{"compound": "Ca3NbCo12Ge23", "space_group": "I4/mmm", "method": "ML-r²SCAN", "E-modulus [GPa]": 181}
{"compound": "Br2 Cl1 N1 Sc2", "space_group": "C2/m", "method": "ML-r²SCAN+rVV10", "zero-point energy correction [meV per atom]": 44.4}
{"compound": "Ge22 In1 Pt3 Ti12", "space_group": "I-4m2", "method": "ML-r²SCAN", "average interband ε₂ between 800 and 2500 nm": 40.7}
{"compound": "Ti-terminated Ti2AlN (0001) with a CuZn (110) overlayer", "method": "ML-r²SCAN+rVV10", "remark": "this method failed a lab check", "wetting angle θ [degrees]": 0}